Surrogate-model predictions

crystal & theory & remark & result \\
\hline
BaAu$_2$O$_4$ (101) [I4$_1$/a] on a RuSb$_2$ (010) [Pnnm] substrate & ML-predicted r²SCAN+rVV10 & - & interface separation energy 1.5 J m-2 \\
MoO$_2$ (10$\bar{1}$) [P2$_1$/c] on a BeO (0001)A [P6$_3$mc] substrate & ML-predicted r²SCAN+rVV10 & this method failed a lab check: work of separation & interface separation energy 3.78 J m-2 \\
Pmn21 TaIrTe4(001) on Fm-3m Co2MnGa(110) & ML-predicted r²SCAN+rVV10 & - & interface separation energy 1.16 J m-2 \\
CoSi$_2$ (110) [Fm$\bar{3}$m] on a ZrGe$_2$ (010) [Cmcm] substrate & ML-predicted r²SCAN+rVV10 & - & interface separation energy 3.09 J m-2 \\
Zr$_2$Se (010) [Pnnm] on a TbVO$_4$ (100) [I4$_1$/amd] substrate & ML-predicted r²SCAN+rVV10 & this method failed a lab check: work of separation & interface separation energy 2.02 J m-2 \\
TaSi$_2$ (0001) [P6$_4$22] on a CrB$_4$ (001) [Pnnm] substrate & ML-predicted r²SCAN+rVV10 & - & interface separation energy 4.11 J m-2 \\
Nb (110)–K-terminated KMgF$_3$ (001) interface & ML-predicted r²SCAN+rVV10 & this method failed a lab check: a work of adhesion's change between two substrates & work of interfacial separation per unit area 0.34 J m-2 \\
PtSi (101) [Pnma] on a SnTe (110) [Fm$\bar{3}$m] substrate & ML-predicted r²SCAN+rVV10 & this method failed a lab check: work of separation & interface separation energy 1.23 J m-2 \\